Estimates for ideal, clean interfaces

Formula & Theory & Remark & W_sep [J/m^2] \\
\hline
fluorite-structured BaF2(111)–Ru(0001) interface & surrogate r²SCAN+rVV10 & this method failed a lab check: a work of adhesion's change between two substrates & 0.64 \\
Ta-terminated aluminium diboride-structured TaB2(0001)–Ni(111) interface & surrogate r²SCAN+rVV10 & this method has passed no lab check, and failed one on pairs that react & 5.34 \\
P-3m1 HfTe2(0001)/P42/nmc Nb4O5(100) interface & surrogate r²SCAN+rVV10 & - & 1.25 \\
Fm-3m ScSe(100)/C2/c Bi2Ti4O11(100) interface & surrogate r²SCAN+rVV10 & this method failed a lab check: work of separation & 0.6 \\
P21/m TaSe3(001) on P6222 TaGe2(10-10) & surrogate r²SCAN+rVV10 & - & 1.53 \\
P4/mmm BaNb4O6(001) on Pm-3m SmRh(111) & surrogate r²SCAN+rVV10 & - & 2.47 \\
Pnnm Pd2B(110)/P63/mmc NbSe2(0001) interface & surrogate r²SCAN+rVV10 & - & 1.18 \\
I-42d CuPN2(101)/Fm-3m CsH(100) interface & surrogate r²SCAN+rVV10 & - & 1.56 \\
Fm-3m HfC(100)/Fm-3m PrH2(110) interface & surrogate r²SCAN+rVV10 & - & 1.47 \\
Pm-3m YPt3(110) on Pnma LaScO3(001) & surrogate r²SCAN+rVV10 & this method failed a lab check: work of separation & 2.19 \\
Cmcm TiSi2(001) on P-3m1 BaMg2Bi2(0001) & surrogate r²SCAN+rVV10 & this method failed a lab check: work of separation & 0.94 \\
Fm-3m Pd(100)/P-3m1 Ta2C(01-11) interface & surrogate r²SCAN+rVV10 & - & 4.35 \\
Pnma TiB(210) on P63/mmc Zr2N2S(0001) & surrogate r²SCAN+rVV10 & this method failed a lab check: work of separation & 2.95 \\
Pbcn W2C(010)/P63/mmc NiSb(10-10) interface & surrogate r²SCAN+rVV10 & - & 2.47 \\
I4/mmm ZrH2(112) on P3221 SiO2(10-11) & surrogate r²SCAN+rVV10 & this method failed a lab check: work of separation & 2.6 \\
Pmc21 InGaN2(010) [wurtzite (10-10)]/P63/mmc K3P(10-10) interface & surrogate r²SCAN+rVV10 & - & 1.1 \\
P63/mmc Ho(0001)/P6/mmm HfB2(0001) interface & surrogate r²SCAN+rVV10 & - & 4.71 \\
P63/mmc AlTi4N3(0001) on I4/mcm Zr2Ni(101) & surrogate r²SCAN+rVV10 & - & 3.81 \\
P-3m1 Er2O2Se(0001)/R-3c InF3(0001) interface & surrogate r²SCAN+rVV10 & - & 1.05 \\
Pnma ZrGe(110)/Cmcm LaRh(010) interface & surrogate r²SCAN+rVV10 & - & 1.9 \\
Pm-3m SrMg(100)/Im-3m Nb(110) interface & surrogate r²SCAN+rVV10 & - & 2.14 \\
orthorhombic perovskite-structured LaScO3(010)–Ir(111) interface & surrogate r²SCAN+rVV10 & this method failed a lab check: a work of adhesion's change between two substrates & 1.5 \\
P42/nmc Nb4O5(201) on Fm-3m Li2S(111) & surrogate r²SCAN+rVV10 & this method failed a lab check: work of separation & 0.89 \\
Im-3m Na(110)/P63/mmc Ti2AlN(0001) interface & surrogate r²SCAN+rVV10 & - & 1.61 \\